Estimates, from a fitted model

# ML-estimated band gap [eV]; ML-estimated Debye temperature θ_D [kelvin]; ML-estimated bulk modulus [GPa]
Ga<sub>2</sub>Ag<sub>2</sub>Bi<sub>2</sub>S<sub>3</sub>Cl<sub>8</sub>: 2.3 174 25
Sn<sub>0.8</sub>Pd<sub>0.2</sub>O<sub>2</sub>: 2.7 506 200
Cd<sub>2</sub>Ca<sub>2</sub>B<sub>4</sub>O<sub>10</sub>: 4.7 452 100
CsNd2CuSe4: 1.6 205 44
MnH4C6S2: 2.8 248 16
Y<sub>3</sub>BTeO<sub>9</sub>: 4.3 480 150
KTbSe3.6O0.4: 1.7 204 35
C2/m Sc<sub>1.99</sub>Si<sub>0.01</sub>O<sub>3</sub>: 5.9 670 190
Be<sub>0.34</sub>Zn<sub>0.66</sub>O: 4.3 550 160
K<sub>2</sub>Cr<sub>3</sub>O<sub>8</sub>: 1.0 310 33
Bi<sub>2</sub>V<sub>3</sub>S<sub>6</sub>: 0.32 255 70
Pd<sub>0.03</sub>Mn<sub>0.97</sub>Se<sub>2</sub>: 1.4 252 52
Cmc2<sub>1</sub> Na<sub>2</sub>NiSe<sub>2</sub>: 1.1 234 35
CuZnInS<sub>3</sub>: 2.0 287 71
Rb<sub>2</sub>NiI<sub>3</sub>Br: 1.5 108 11
As0.85N0.15: 0.9 244 35
Si0.8P1.2Rh: 0.8 469 180
potassium gallium disulfide: 3.7 249 31
Zn<sub>1.92</sub>Cd<sub>1.08</sub>P<sub>2</sub>: 1.1 282 69
MgCd<sub>2</sub>Zn<sub>0.92</sub>Sr<sub>0.08</sub>Te<sub>4</sub>: 2.1 176 41
DyMgPO: 2.3 425 100
Cd<sub>0.75</sub>In<sub>0.525</sub>Al<sub>1.575</sub>Ag<sub>0.2</sub>Te<sub>4</sub>: 1.5 184 31
Mg<sub>0.05</sub>Ga<sub>0.98</sub>Sb<sub>0.95</sub>Te<sub>0.02</sub>: 0.79 262 55
Ca<sub>9</sub>Bi<sub>2</sub>C<sub>4</sub>Br<sub>8</sub>: 1.6 210 33